Ca5 Ga2 O16 Ru2 Sn1 (P1) was studied in ML-r²SCAN, where its hole density-of-states effective mass equals 7.1 mₑ. Ca3 Pt1 Sb2 (Pnma) was studied in ML-r2SCAN+rVV10, where its hole density-of-states effective mass equals 1.09 mₑ. Within ML-r²SCAN, Ca1 Cs4 O12 Pu3 (Immm) is found to have a hole density-of-states effective mass of 3.47 mₑ. Cd3 H12 Ir2 (P1) was studied in ML-r²SCAN, where its hole density-of-states effective mass equals 2.54 mₑ. Within ML-r2SCAN+U, Co1 La1 O4 Sr1 (Cmcm) is found to have a hole density-of-states effective mass of 9.1 mₑ. Cd3 Cl13 Cs5 K2 (P2_1/c) was studied in ML-r2SCAN+rVV10, where its hole density-of-states effective mass equals 9.0 mₑ. Within ML-r²SCAN, O12 Pd1 Ra3 Sn2 W1 (Cmmm) is found to have a hole density-of-states effective mass of 5.4 mₑ. Within ML-r2SCAN+rVV10, Ag1 As1 Br5 Ca2 Y1 (R-3m) is found to have a hole density-of-states effective mass of 1.56 mₑ. H2 Mg1 Mn1 O10 P2 Ru1 (P-1) was studied in ML-r2SCAN+U, where its hole density-of-states effective mass equals 9.3 mₑ. F6 Mn1 Tl2 Zn1 (Fm-3m) was studied in ML-r2SCAN+U, where its hole density-of-states effective mass equals 5.3 mₑ. Li1 Pa1 Pd1 S3 (Cmcm) was studied in ML-r2SCAN+rVV10, where its hole density-of-states effective mass equals 3.70 mₑ. Within ML-r2SCAN+rVV10, C14H19NO5 (P1) is found to have a hole density-of-states effective mass of 10.5 mₑ. Within ML-r²SCAN, Ir1 P1 Te1 (P2_13) is found to have a hole density-of-states effective mass of 1.71 mₑ. Within ML-r²SCAN, Sm2ScS5 (Pnma) is found to have a hole density-of-states effective mass of 1.69 mₑ. Within ML-r²SCAN, Li3La2Ag6F24 (Pc) is found to have a hole density-of-states effective mass of 12.2 mₑ. Al1 Ca1 N7 O2 Si5 (P1) was studied in ML-r²SCAN, where its hole density-of-states effective mass equals 4.2 mₑ. Within ML-r²SCAN, SrAgSeF (P4/nmm) is found to have a hole density-of-states effective mass of 3.37 mₑ. Within ML-r2SCAN+rVV10, Ce1 Si1 Te4 Tl1 (P-1) is found to have a hole density-of-states effective mass of 12.9 mₑ. Within ML-r2SCAN+rVV10, Cl1 Cs2 O1 Rb1 (Cmcm) is found to have a hole density-of-states effective mass of 7.0 mₑ. Within ML-r²SCAN, Y4Zr4O5N4I6 (C2) is found to have a hole density-of-states effective mass of 2.39 mₑ. K2 Mn1 O11 U3 (R-3c) was studied in ML-r2SCAN+U, where its hole density-of-states effective mass equals 5.7 mₑ. Within ML-r2SCAN+rVV10, Al2 As4 Ba3 (Pnma) is found to have a hole density-of-states effective mass of 1.47 mₑ. Within ML-r²SCAN, Na12AgSb7F48 (P21/c) is found to have a hole density-of-states effective mass of 25.9 mₑ. Within ML-r2SCAN+rVV10, As2 Be1 Ge2 Si3 (P-4m2) is found to have a hole density-of-states effective mass of 0.71 mₑ. Within ML-r²SCAN, Ga4 O12 Sb2 Sr1 (C2/c) is found to have a hole density-of-states effective mass of 5.8 mₑ. Cl6 Nb1 V1 (P-31m) was studied in ML-r2SCAN+U+rVV10, where its hole density-of-states effective mass equals 8.5 mₑ. Bi2 Cr1 O6 Pt1 (P1) was studied in ML-r2SCAN+U, where its hole density-of-states effective mass equals 2.99 mₑ. Within ML-r2SCAN+rVV10, Br1 Cl3 H2 Y2 (P3m1) is found to have a hole density-of-states effective mass of 4.0 mₑ. Within ML-r2SCAN+U, Al1 F6 Pb1 Tl1 (P312) is found to have a hole density-of-states effective mass of 3.59 mₑ. N4 Ru1 Sr2 (P2_1/m) was studied in ML-r²SCAN, where its hole density-of-states effective mass equals 6.5 mₑ. Mn5CrO12 (C2/m) was studied in ML-r2SCAN+U+rVV10, where its hole density-of-states effective mass equals 5.0 mₑ. Ca1 Cr1 Hg3 O6 (R-3c) was studied in ML-r²SCAN, where its hole density-of-states effective mass equals 5.5 mₑ.